Approximate values from a learned model for materials that may not exist

According to an ML model of a dielectric-dependent hybrid + spin-orbit coupling, the β-In0.25Ga1.75O3/β-Al1.25In0.25Ga0.5O3 heterojunction, strained to β-In0.5Ga1.5O3 (−201) (remark: this method failed a lab check) has a conduction band step from β-In0.25Ga1.75O3 to β-Al1.25In0.25Ga0.5O3 of 0.71 eV.

At the ML model of a dielectric-dependent hybrid + spin-orbit coupling level, the silver antimonate/KTa0.25Nb0.75O3 heterojunction, strained to LaGaO3 (001) (remark: this method failed a lab check) shows a conduction band step from AgSbO3 to KTa0.25Nb0.75O3 of 1.44 eV.

At the ML model of a dielectric-dependent hybrid + spin-orbit coupling level, the PbHf0.25Ti0.75O3/Ba0.5Pb0.5SnO3 heterojunction, strained to LaInO3 (001) (remark: this method failed a lab check) shows a conduction band step from PbHf0.25Ti0.75O3 to Ba0.5Pb0.5SnO3 of -0.38 eV.

At the ML model of a dielectric-dependent hybrid + spin-orbit coupling level, the calcium stannate/SrHf0.25Ti0.75O3 heterojunction, strained to CaHfO3 (001) (remark: this method failed a lab check) shows a conduction band step from CaSnO3 to SrHf0.25Ti0.75O3 of -0.27 eV.